ML-DFT-HSE06 predicts that Mg₃Ti₂PdSn₃ [P-62m, No. 189] has a predicted energy gap of 0.00 eV.

ML-DFT-HSE06 predicts that CsAg₂Br₃ [Cmcm, No. 63] has a predicted energy gap of 3.29 eV.

ML-DFT-HSE06 gives Y₆V₁₅In₅AgPt₃ [Cmmm, No. 65] a predicted energy gap of 0.00 eV.

ML-DFT-HSE06 gives PdRuO₄ [P2₁/c, No. 14] a predicted energy gap of 0.80 eV.

ML-DFT-HSE06 predicts that NbFe4Ru2Al5 [P2/m] has a predicted energy gap of 0.00 eV.

ML-DD-RSH-CAM with spin-orbit coupling predicts that La₃InO₆ [Ia-3, No. 206] has a predicted energy gap of 4.10 eV.

ML-DFT-HSE06 predicts that CsNiP₃O₉ [R32, No. 155] has a predicted energy gap of 6.18 eV.

ML-DFT-HSE06 predicts that Li18GdY2Sb9 [P3m1] has a predicted energy gap of 0.64 eV.

ML-GW (G0W0@HSE06) gives Co₄InAs₃ [P6₃/m, No. 176] a predicted energy gap of 0.30 eV.

ML-DFT-HSE06 predicts that OsSi₇O₁₆ [P1, No. 1] has a predicted energy gap of 2.66 eV.

ML-DFT-HSE06 gives CdGe₂I₆ [R-3, No. 148] a predicted energy gap of 2.75 eV.

ML-DFT-HSE06 gives Rb2InGaHg2F12 [P312] a predicted energy gap of 4.67 eV.

ML-HSE06+D3 predicts that NaLaMo₂O₈ [I-4, No. 82] has a predicted energy gap of 4.95 eV.

ML-DFT-HSE06 predicts that V₃CrTeSe₇S [C2/c, No. 15] has a predicted energy gap of 0.00 eV.

ML-HSE06+D3 gives BiSbSe₂S [Pnma, No. 62] a predicted energy gap of 1.36 eV.

ML-DFT-HSE06 gives Ga2S5 [C2/m] a predicted energy gap of 2.36 eV.

ML-DFT-HSE06 predicts that Pt₃AgP [C2/m, No. 12] has a predicted energy gap of 0.00 eV.

ML-DFT-HSE06 predicts that Ba₃LaIrSe₆ [R-3c, No. 167] has a predicted energy gap of 2.29 eV.

ML-DFT-HSE06 predicts that Li5SbTe [I41md] has a predicted energy gap of 1.89 eV.

ML-DFT-HSE06 gives MgZnBe2Se4 [I-4] a predicted energy gap of 3.61 eV.

ML-DFT-HSE06 predicts that CdLu₂O₄ [Fd-3m, No. 227] has a predicted energy gap of 3.81 eV.

ML-DFT-HSE06 predicts that CuPd24As7P24 [P1] has a predicted energy gap of 0.00 eV.

ML-DFT-HSE06 predicts that CsYBeF6 [P21/m] has a predicted energy gap of 9.67 eV.

ML-DFT-HSE06 predicts that PrRh₂GeP [I4mm, No. 107] (remark: 4f levels left out) has a predicted energy gap of 0.00 eV.